magnesium orthotellurate in R-3, #148, substitutional lithium on the magnesium site (LiMg), growth conditions giving the lowest defect formation energy; ML-r2SCAN with HSE06 band edges (remark: further charges may be stable); defect formation energy at mid-gap: 0.7 eV
MoTaO4 in I41/a, #88; ML-HSE06 hybrid DFT; high-frequency dielectric constant: 5.9
InGaP (31.25% In)/Al0.4375Ga0.5625As0.8125P0.1875 heterostructure, strained to GaAs (001); ML-HSE06+SOC (remark: this method failed a lab check); valence band step from Al0.4375Ga0.5625As0.8125P0.1875 to In0.3125Ga0.6875P: -0.1 eV
MgPdO3 in R-3, #148; ML-r2SCAN+rVV10; compression modulus: 176 GPa
Ta2NiZn3 in P63/mmc, (10-11) surface; ML-r2SCAN meta-GGA; WF: 4.3 eV
CsRh(SeO4)2 in P21; ML-r2SCAN+U; me*: 2.3 m_e
amorphous As57Al35Ti8 oxynitride with 23% N; ML-r2SCAN meta-GGA (remark: a learned potential made the glass); ΔEf: -2.0 eV atom⁻¹
lanthanum oxytelluride in I4/mmm, #139, (001) slab; ML-r2SCAN meta-GGA; ionisation energy: 6.1 eV
InAs (110) contacted by TiB2; ML-r2SCAN with HSE06 band edges (remark: this method failed a lab check); n-type Schottky barrier: -0.5 eV
Fe2CBr in R-3m, #166; ML-r2SCAN meta-GGA; compression modulus: 49 GPa
Zr2NiSb2 in P63/mmc; ML-r2SCAN meta-GGA; intraband plasma frequency: 2.0 eV
Ca3O2S in P2/m, #10, temperature: 300 K; ML-r2SCAN+rVV10; kL (no isotope scattering): 9 W m⁻¹ K⁻¹